Rough figures, taken from calculations and perturbed at random

We ran approximate HSE06 hybrid DFT on a native Ga interstitial complexed with substitutional Cd on the Ga site in wurtzite GaN and found that its binding energy (Cd$_{Ga}^{-}$ + Ga$_{i}^{3+}$ ⇌ (Cd$_{Ga}$-Ga$_{i}$)$^{2+}$, > 0 is attractive) is 2.55 eV.